Machine-learning estimates, not calculations

ML-hybrid DFT (HSE06) predicts that a Re–vacancy defect pair (ReIn–VO) in IGZO [P2/m, #10] (modeled as an ordered alloy) has a binding energy E_b (positive if bound) for Fermi level at the valence band maximum of -1.77 eV. ML-hybrid DFT (HSE06) predicts that Ga on La's site next to N on O's site in hexagonal La2O3 [P-3m1] has a binding energy E_b (positive if bound) for (Ga(La)-N(O))^••• formed from Ga(La)^× + N(O)^••• of 1.39 eV. ML-DFT (r2SCAN) predicts that Sb migration by the interstitial mechanism in TiO2 [I41/amd] (anatase, charge -1) has a migration barrier of 1.01 eV. surrogate hybrid DFT (HSE06) gives P on Si's site next to interstitial Be in zinc-blende SiGe [F-43m] (an ordered alloy) a binding energy E_b (positive if bound) for neutral defects of 0.2 eV. ML-hybrid DFT (HSE06) gives a P–P defect pair (PSe–PSe) in 2H-tungsten diselenide [P6_3/mmc, #194] a binding energy E_b (positive if bound) for Fermi level in the middle of the gap of -0.25 eV. ML-predicted hybrid DFT (HSE06) gives a Ta–Zn defect pair (TaGa–ZnGa) in gallium(III) arsenide a binding energy E_b (positive if bound) for Fermi level in the middle of the gap of 0.53 eV. ML-hybrid DFT (HSE06) predicts that a Zr–Cu defect pair (Zr(Al)–Cu(i)) in corundum (aluminium oxide) has a binding energy E_b (positive if bound) for neutral defects of 2.14 eV. estimated hybrid DFT (HSE06) gives S at a substitutional site next to an interstitial vanadium atom in cubic diamond (carbon) (remark: shallow levels aren't counted) a (+/0) defect level above the top of the valence band of 3.43 eV. surrogate hybrid DFT (HSE06) gives interstitial N next to interstitial N in alpha-quartz SiO2 [P3221] a binding energy E_b (positive if bound) for (N(i)-N(i))′′ formed from N(i)′ + N(i)′ of -0.32 eV. estimated hybrid DFT (HSE06) predicts that a Re–Sb defect pair (ReMg–SbMg) in magnesia has a binding energy E_b (positive if bound) for (Re(Mg)-Sb(Mg))^• formed from Re(Mg)^× + Sb(Mg)^• of 0.51 eV. ML-hybrid DFT (HSE06) predicts that a W–Na defect pair (W(Ga)–Na(i)) in gallium antimonide (remark: shallow levels aren't counted) has a (+/0) defect level above the top of the valence band of 0.43 eV. estimated hybrid DFT (HSE06) predicts that Zn-site K complexed with Zn-site Na in cubic ZnS has a binding energy E_b (positive if bound) for Fermi level at the valence band maximum of 0.72 eV.